Machine-learning estimates, not calculations

Within ML-estimated r2SCAN+rVV10, CaWO₄(101) on a t-ZrO₂(001) substrate is found to have a work of separation of 1.2 J/m².